ML-r2SCAN+rVV10 with HSE06 band edges predicts that an Ir(001) coating on scheelite-structured LiYF<sub>4</sub>(112) has an n-type Schottky barrier height of 4.86 eV.

ML-r2SCAN+rVV10 with HSE06 band edges gives a Zn(0001) coating on Hf-ended orthorhombic perovskite-structured SrHfO<sub>3</sub>(101) an n-type Schottky barrier height of 2.52 eV.

ML-r2SCAN+rVV10 with HSE06 band edges predicts that a Nb(110) coating on X2 oxyorthosilicate-structured Y<sub>2</sub>SiO<sub>5</sub>(001) has an n-type Schottky barrier height of 2.40 eV.

ML-r2SCAN+rVV10 with HSE06 band edges gives a Ni(001) coating on lithiophosphate-structured Li<sub>3</sub>PO<sub>4</sub>(010) an n-type Schottky barrier height of 4.11 eV.

ML-r2SCAN+rVV10 with HSE06 band edges gives Re(0001) on NaTaO3(010) (orthorhombic perovskite structure) an n-type Schottky barrier height of 0.34 eV.

ML-r2SCAN+rVV10 with HSE06 band edges gives Zr(0001) on Y2SiO5(−111) (X2 oxyorthosilicate structure) an n-type Schottky barrier height of 1.95 eV.

ML-r2SCAN+rVV10 with HSE06 band edges gives an AgMg(110) coating on antifluorite-structured Li<sub>2</sub>O(111) an n-type Schottky barrier height of 4.69 eV.

ML-r2SCAN+rVV10 with HSE06 band edges predicts that a Mo(110) coating on orthorhombic perovskite-structured NaTaO<sub>3</sub>(010) has an n-type Schottky barrier height of 0.13 eV.

ML-r2SCAN+rVV10 with HSE06 band edges predicts that a Rh(001) coating on C(110) (diamond type) has an n-type Schottky barrier height of 4.10 eV.

ML-r2SCAN+rVV10 with HSE06 band edges gives an Au(001) coating on orthorhombic perovskite-structured LaGaO<sub>3</sub>(120) an n-type Schottky barrier height of 2.91 eV.

ML-r2SCAN+rVV10 with HSE06 band edges predicts that a Co(0001) coating on TiO2-ended cubic perovskite-structured SrTiO<sub>3</sub>(001) has an n-type Schottky barrier height of 0.35 eV.

ML-r2SCAN+rVV10 with HSE06 band edges predicts that a Pt(001) coating on orthorhombic perovskite-structured LaGaO<sub>3</sub>(010) has an n-type Schottky barrier height of 3.30 eV.

ML-r2SCAN+rVV10 with HSE06 band edges predicts that a Ga(010) coating on fluorite-structured CaF<sub>2</sub>(111) has an n-type Schottky barrier height of 3.90 eV.

ML-r2SCAN+rVV10 with HSE06 band edges predicts that a Sn(100) coating on orthorhombic perovskite-structured LaInO<sub>3</sub>(001) has an n-type Schottky barrier height of 1.35 eV.

ML-r2SCAN+rVV10 with HSE06 band edges predicts that a Ta(110) coating on β-YF3-structured YF<sub>3</sub>(001) has an n-type Schottky barrier height of 3.51 eV.

ML-r2SCAN+rVV10 with HSE06 band edges gives Zr(0001) on In2O3(110) (bixbyite structure) an n-type Schottky barrier height of -0.51 eV.